orthorhombic MgRhGa (Pnma, No. 62); ML-r²SCAN; interband imaginary permittivity ε″ at 2 eV: 15.3
rhombohedral SrCu$_{2}$Ga (R$\bar{3}$m, No. 166); ML-r²SCAN; Debye sound velocity v$_{D}$: 2.51 km/s
tetragonal GePt$_{5}$As (P4/mmm, No. 123), neutral V$_{\mathrm{As}}$ center, As-rich limit; ML-r²SCAN; unrelaxed defect formation energy: 0.91 eV
tetragonal TiRh$_{7}$P$_{2}$As$_{2}$ (I4/mmm, No. 139); ML-r²SCAN; interband imaginary permittivity ε″ at 0.75 eV: 34.7